Calculated results with some random noise added

Q: What does approximate HSE06 give for Cl on O's site next to Ge on Al's site in alpha-Al2O3 (space group R-3c)?
A: The pairing energy for (Cl_O-Ge_Al)× formed from Cl_O• + Ge_Al′ (energy cost of separating the pair) is 1.38 eV.